Output of a DFT surrogate for possibly hypothetical materials.

According to ML-DFT (r2SCAN), Al$_{0.63}$Ge$_{0.22}$Na$_{0.11}$Si$_{0.04}$O$_{1.52}$ glass (remark: a learned potential made the glass) has a static relative permittivity of 8.

At the ML-r2SCAN+rVV10 with HSE06 band edges level, the P$\bar{3}$m1 MgBr$_{2}$(0001)/R$\bar{3}$m CuGaO$_{2}$(01$\bar{1}$2) heterojunction shows a valence band offset (film relative to the substrate) of -2.2 eV.

At the ML-r2SCAN+rVV10 level, a Pnma Ni$_{2}$Si(100)/Fm$\bar{3}$m Ir(110) junction, coincidence cell 4 (remark: this method failed a lab check) shows an ideal work of separation of 5.2 J m-2.

According to ML-hybrid DFT (HSE06), F on O's site in Mn(TeO3)2 (P21/c) (remark: further charges may be stable) has a donor level (+1/0) above E$_{v}$ of 2.3 eV.